Every entry in this file is a machine-learned estimate of what the listed functional would return, not a calculated or measured result. Some random noise has been added.

As for the Bi-on-Si substitution where amorphous Dy0.6Hf0.4O1.7 meets SiGe3(001) (remark: an idealized interface; a learned potential made the glass), the best-site segregation energy with surrogate r2SCAN comes out at about -3.0 eV.
Entry for ZnSe (F-43m) containing one Cr atom in an interstitial position and Y on the Zn sublattice as nearest neighbours: surrogate HSE06 complex binding energy (sum of the two neutral formation energies minus that of the neutral pair) = 0.55 eV.
The short answer is that the surrogate HSE06 pair binding energy for a single Ag interstitial next to one Ag atom in place of a host Ce atom in fluorite CeO2 (remark: all defects neutral) is 3.6 eV.
The sequential binding energy (energy with which the preformed neutral cluster holds one further neutral interstitial) for the complex formed when Mn at an interstitial site joins a monovacancy with one Te substituted in its first shell in Ge (Fd-3m), according to surrogate HSE06, is about 3.29 eV.
The surrogate r2SCAN prediction for the interfacial dopant segregation energy of the Au interstitial at the Si(001) face beneath a layer of Ni4B3 (relaxed from COD 1510942) (remark: an idealized interface) is -2.8 eV.
Note on InP (F-43m) containing one Ni atom in an interstitial position and the N-on-P substitution as nearest neighbours: binding energy (neutral pair relative to its separate neutral parts, positive if bound) with surrogate HSE06 is 0.5 eV.
